Properties predicted by machine learning.

ML-r²SCAN+rVV10 run on amorphous Zr67As33 oxide (remark: a learned potential made the glass) finished: ρ = 5.0 g/cm³
ML-r²SCAN+rVV10 run on C₁₅H₁₃FN₂O (P2₁, No. 4), (011) surface plane finished: ionisation energy = 5.5 eV
ML-r²SCAN+rVV10 run on carbon (C) (P6₃/mmc, No. 194), single tin impurity atom finished: solution energy relative to the elemental solute = 7.3 eV
ML-r²SCAN run on Cs₅Co₁₄O₂₈ (P-6, No. 174) finished: bulk elastic modulus = 58 GPa
ML-r²SCAN+rVV10 run on monolayer SnO on Ti3C2Cl2 finished: ideal work of separation (unrelaxed) = 0.2 J m-2
ML-r²SCAN+rVV10 run on Rb₂LaPuTe₄ (P2/m, No. 10), (001) surface plane finished: ionisation energy = 2.1 eV
ML-r²SCAN+rVV10 run on BL Ca₂CuO₂Br₂ (remark: this method failed a lab check) finished: reversible work of separation per unit interface area = 0.27 J m-2
ML-r²SCAN+rVV10 run on Ca₃GeCl₂ (C2/m, No. 12) finished: bulk elastic modulus = 32 GPa
ML-r²SCAN run on FeCuGa₂ (Fm-3m, No. 225) finished: heat of formation = 0.0 eV atom⁻¹
ML-HSEsol run on AgIrI₂ (Ibam, No. 72) finished: high-frequency dielectric constant = 6.3
ML-HSE06 run on Er3CuSnS7 (P63), Ca on Er's site (remark: further charges may be stable; 4f levels left out) finished: transition level ε(0/+1) measured from the VBM = 0.2 eV
ML-r²SCAN+rVV10 run on ZnAl₂SnO₆ (C2/m, No. 12), (44-1) surface plane finished: ionisation energy = 7.2 eV